Calculated results with some random noise added

We ran approximate HSE06 on Cu vacancy in Cu2O (Pn-3m) (remark: the host may rearrange around v_Cu(0)) and found that its transition level above valence band (0/-1) is 0.65 eV.